* Pb2GaSbO6 in R3: ML-DFT-HSE06 estimated E_gap 3.75 eV
* MgZr5O11(001) in P21/c: ML-DFT-r2SCAN surface formation energy 1.26 J/m^2
* gadolinium metaborate(12-32) in R3: ML-r2SCAN+U valence band maximum below the vacuum level 6.96 eV
* Na4AsAl2Si3O12Cl in Cc: ML-DFT-HSE06 estimated E_gap 5.75 eV
* La2PF2 in P-3m1: ML-DFT-r2SCAN elastic shear modulus 42.9 GPa
* Y2CdS4 in Fd-3m, Y/S site exchange, charge: 0: ML-DFT-r2SCAN total energy change on exchanging the positions of two nearby atoms 7.53 eV
* SrLaRhTiO6 in P21: ML-r2SCAN+U, with HSE06's ε∞ static dielectric constant 30.3
* Ti4Mg3In in P4/mmm: ML-DFT-r2SCAN estimated E_gap 0.00 eV